Estimated by a model fitted to DFT

Q: What does ML-r²SCAN+rVV10 give for Pm-3m ScPt3(111) on P42/mnm SnO2(101) (remark: this method failed a lab check: work of separation)?
A: The ideal work of separation is 2.78 J/m^2.

Q: What does ML-r²SCAN+rVV10 give for F-43m SiC(110) deposited on P-4m2 Si3Ge(112) [diamond structure (110)]?
A: The ideal work of separation is 3.01 J/m^2.

Task: estimate the ML-r²SCAN+rVV10 result for I41/amd YSi2(001) on P4/mmm TaRu(111).
Answer: ideal work of separation 4.51 J/m^2

Q: What does ML-r²SCAN+rVV10 give for P6/mmm YB2(10-10) deposited on Fd-3m ZrW2(110)?
A: The ideal work of separation is 6.37 J/m^2.

Q: What does ML-r²SCAN+rVV10 give for the Y-terminated YB2(11−21)/Ir(001) interface (remark: this method has passed no lab check, and failed one on pairs that react)?
A: The ideal work of separation is 4.04 J/m^2.

Task: estimate the ML-r²SCAN+rVV10 result for Pnma CoB(210) on I4/mmm SnF4(001) (remark: this method failed a lab check: work of separation).
Answer: ideal work of separation 0.57 J/m^2

Q: What does ML-r²SCAN+rVV10 give for Pm-3n Cr3Si(100) deposited on I41/amd Zr9S2(001)?
A: The ideal work of separation is 4.06 J/m^2.

Task: estimate the ML-r²SCAN+rVV10 result for P63/mmc Be(0001) deposited on Pm-3m Ba3SnO(110).
Answer: ideal work of separation 1.24 J/m^2